Estimates, from a fitted model

Each compound, then its ML-estimated static dielectric constant
Ba2Li3La3B2F22 8.3
TaAlIrO₆ 18.4
Mn₀.₁Pb₀.₉CO₃ 19.3
OF 3.43
K₃H₂SN₃O₁₃ 5.1
GdVGeO₆ [No. 62] 14.2
Sr2Si7O16 7.9
In₃SbS₂ 19.9